Surrogate-model predictions for materials that may not exist (not first-principles results).

* CuHf2Zr3 (No. 189): ML-r2SCAN density of states at the Fermi level with spin-orbit coupling 1.03 per eV per atom